Ga₁₅Ge₂₃Te₆₂ glass was studied in ML-r²SCAN+D3 (remark: a learned potential made the glass), where its formation energy equals -0.06 eV/atom.